Pd2SnIn [P4/mmm] was studied in ML-r²SCAN, where its resistivity at 300 K equals 13.3 μΩ cm.
ScZrNb4Pd3 [P4/nmm] was studied in ML-r²SCAN, where its resistivity at 300 K equals 37.3 μΩ cm.
Within ML-r²SCAN, Hf2Ag2SbAs [P-62m] is found to have a resistivity at 300 K of 79 μΩ cm.
Within ML-GGA-PBEsol, Sc5O5V [C2/m] is found to have a resistivity at 300 K of 55 μΩ cm.
CaNi6Si4 [P-6m2] was studied in ML-r²SCAN, where its resistivity at 300 K equals 23.9 μΩ cm.
CrPd3 [I4/mmm] was studied in ML-r²SCAN, where its resistivity at 300 K equals 32.6 μΩ cm.
Within ML-r²SCAN, Cr5Ni3B4 [P-4m2] is found to have a resistivity at 300 K of 70 μΩ cm.
Y3Zr2N4 [C2/m] was studied in ML-r²SCAN, where its resistivity at 300 K equals 44.3 μΩ cm.
PdTe (palladium monotelluride) [R-3m] was studied in ML-PBEsol + SOC, where its resistivity at 300 K equals 19.7 μΩ cm.
Within ML-r²SCAN, Sn2RhAs [F-43m] is found to have a resistivity at 300 K of 44.8 μΩ cm.
Hf3TiIn2N2 [P3m1] was studied in ML-GGA-PBEsol, where its resistivity at 300 K equals 24.9 μΩ cm.
Ba4Cu11Ag2 [P-6] was studied in ML-r²SCAN, where its resistivity at 300 K equals 36.7 μΩ cm.